Output of a DFT surrogate for materials that may not exist

1. Bi7SiIrO8 (space group No. 216): ML-r2SCAN incompressibility 68 GPa
2. ZrTiZnN (space group No. 186): ML-r2SCAN incompressibility 144 GPa
3. Y2Co3Si5 (space group No. 15): ML-r2SCAN incompressibility 150 GPa
4. Tl5Zn15Ga4Co24 (space group No. 166): ML-r2SCAN incompressibility 96 GPa